Neither calculated nor measured, every value below is a machine-learned model's estimate of what the named method would find. Some random noise has been added.

For the relaxed separation work of LiCl(001) (rock salt structure) coated with Cr(110), with Zr at a coverage of 1/2 ML at the boundary (remark: this method failed a lab check: a work of adhesion's change between two substrates), ML-predicted r2SCAN+rVV10 yields 0.65 J/m2.
Based on ML-predicted r2SCAN, the dopant segregation energy for an extra Mo atom between lattice sites at the interface of Lu3Si5 on Ge(110) (remark: an idealized interface) is estimated at -2.7 eV.
If ML-predicted HSE06 is used for AlN in which a vacant Al site has captured one Co atom in an interstitial position (remark: all defects neutral), the resulting defect-pair binding energy is 8.93 eV.
The predicted interstitial detachment energy (cost of moving the added interstitial far from the cluster, all species neutral) for silicon containing a single Mn interstitial attached to a single Be3V defect, using ML-predicted HSE06, is 2.4 eV.
For the Pb(111)/Ta-ended Ta2AlC(0001) (211 MAX structure) interface after the addition of an amount of P equivalent to 0.86 ML (remark: this method has passed no lab check, and failed one on pairs that react), ML-predicted r2SCAN+rVV10 gives the relaxed work of separation (cost per unit area of detaching the film, with the impurity on the more favourable face) as 1.0 J/m².
Property: segregation energy; system: the Co interstitial at the interface that SiGe(001) forms with VGe2 (remark: an idealized interface); ML-predicted r2SCAN value: about -2.46 eV.
Estimated work of separation (relaxed, with the impurity staying on whichever surface gives the lower energy) for the Y(0001)-on-HfO2(210) (polar orthorhombic hafnia structure) interface carrying Mn at an areal density of 9.6 nm^-2 (remark: this method failed a lab check: a work of adhesion's change between two substrates) (ML-predicted r2SCAN+rVV10): about 2.0 J/m2.
